Estimates, from a fitted model

Columns: ML-estimated maximum zone-centre phonon frequency [cm⁻¹]; ML-estimated melting temperature T_m [kelvins]; ML-estimated bulk modulus [GPa]
FeBa2H6 is 1627 1200 42.4
KAgGe2N2 is 777 1000 58
SrH2CClO3 is 3212 850 38.8
Fe7MgO12 is 694 1700 194
Cr2MgTe4 is 276 1300 54
InSrO3 (Pm-3m, no. 221) is 655 1900 131
CuC32I8Cl16 is 1736 580 10.6
CRh4 is 517 1700 271
PbZnSr3S6 is 355 1400 51
Re2ZnO6 is 764 1500 209
CrO2H2 (P-3m1, no. 164) is 3298 970 52
ZrSiTe4 is 391 1200 26.7
BTe is 1041 1200 37.9
Cd2.82Zn0.18As2 is 222 1000 57
CKPTe is 1566 680 15.9
KOSiN is 1107 1500 83
Ag2MnGeS4 is 395 1100 59
Fe2O is 490 1500 129
Hf0.2Zr0.8SiO4 is 1018 2200 230
BaP2F8 (I-4) is 797 490 19.1
Na4Zn0.7Cd0.3P2 is 371 1000 27.5
MnCs2I6 is 180 750 11.5
IrNbSe4 is 297 1500 52
Dy6O5 is 389 2500 132
BaZr(PtO3)3 is 724 1800 123
Cu2TiO4 is 770 1500 110
KSr3TeO6 is 677 1900 87
FeRhO3 is 645 1600 220
InYb7I12 (R-3, no. 148) is 153 1100 19.6
CdTe0.3O0.7 is 455 1300 79
WFeVO7 is 1012 1300 80
YCr3O8 (C2/m) is 882 1500 91